amorphous SnO<sub>2</sub>–In<sub>2</sub>O<sub>3</sub>–Al<sub>2</sub>O<sub>3</sub> (90.1 mol% SnO<sub>2</sub>, 6 mol% In<sub>2</sub>O<sub>3</sub>, 3.8 mol% Al<sub>2</sub>O<sub>3</sub>) by ML-r2SCAN+rVV10 (remark: a learned potential made the glass) → ΔE<sub>f</sub> -1.8 eV atom⁻¹
amorphous Mo<sub>89</sub>N<sub>11</sub> (at.%) by ML-r2SCAN (remark: a learned potential made the glass) → ΔE<sub>f</sub> 0.2 eV atom⁻¹
amorphous Si51Mo36K13 oxide by ML-r2SCAN+rVV10 (remark: a learned potential made the glass) → ΔE<sub>f</sub> -2.6 eV atom⁻¹
amorphous Ta<sub>32</sub>Si<sub>39</sub>H<sub>29</sub> (at.%, 2.100 g/cm3) by ML-r2SCAN+rVV10 (remark: a learned potential made the glass) → ΔE<sub>f</sub> 0.0 eV atom⁻¹